LaYAs2 in R-3m by ML-r2SCAN -> interband imaginary permittivity ε″ at 5 eV 9.1
Y2SrMnO6 in P21/c by ML-r2SCAN+U -> θD (from mean phonon frequency) 639 K
Ta4AsTe5 in C2/m by ML-r2SCAN -> elastic anisotropy index Aᵁ 0.79
BaPd3S6 in Cmc21 by ML-r2SCAN+rVV10 -> estimated band-gap deformation potential dE_g/d ln V 1.14 eV